According to an ML model of a learned potential, a-Si0.53Mg0.28Al0.15Ta0.04O1.665 has a density (d) of 2.8 g/cm³.
At the ML model of a learned potential level, a-Si0.57Mg0.25Ta0.18O1.84 shows a density (d) of 3.5 g/cm³.
According to an ML model of a learned potential, amorphous Te70Ta30 oxynitride with 40% N has a density (d) of 5.5 g/cm³.
According to an ML model of a learned potential, a-Si0.84Al0.16O1.92 has a density (d) of 2.2 g/cm³.
At the ML model of a learned potential level, amorphous Si81Mg16Y3 oxide shows a density (d) of 2.4 g/cm³.
According to an ML model of a learned potential, a-Si0.57Sr0.23Sc0.14Ta0.06O1.73 has a density (d) of 3.4 g/cm³.
At the ML model of a learned potential level, a-SiLaTaOxNy (Si:La:Ta = 53:32:15, O:N = 61:39) shows a density (d) of 5.1 g/cm³.
At the ML model of a learned potential level, a-ScSiOxNy (Sc:Si = 51:49, O:N = 62:38) shows a density (d) of 3.3 g/cm³.
According to an ML model of a learned potential, a-Si0.37Mg0.33Al0.3O1.52 has a density (d) of 2.6 g/cm³.
According to an ML model of a learned potential, amorphous As oxide has a density (d) of 3.5 g/cm³.
At the ML model of a learned potential level, a-Ga6Ge21S30Te43 shows a density (d) of 4.4 g/cm³.
According to an ML model of a learned potential, amorphous Si97Ta3 oxynitride with 26% N has a density (d) of 2.7 g/cm³.
According to an ML model of a learned potential, a-As23S33Se29Te15 has a density (d) of 3.9 g/cm³.
According to an ML model of a learned potential, a-SiAlTaOxNy (Si:Al:Ta = 60:32:8, O:N = 95:5) has a density (d) of 2.8 g/cm³.
According to an ML model of a learned potential, a-Ge0.93Sr0.07O1.93 has a density (d) of 3.3 g/cm³.
At the ML model of a learned potential level, amorphous Ge31As5Se64 shows a density (d) of 4.0 g/cm³.